Surrogate-model predictions

We ran ML-predicted r2SCAN+rVV10 on Hf5Te4(110) deposited on NdNbO4(010) (remark: this method failed a lab check: work of separation) and found that its interfacial work of separation is 0.99 J/m2.
When the TiN(001)/Fe2P-structured Pd2Si(10−11) interface is calculated with ML-predicted r2SCAN+rVV10 (remark: this method has passed no lab check, and failed one on pairs that react), the interfacial work of separation is 1.59 J/m2.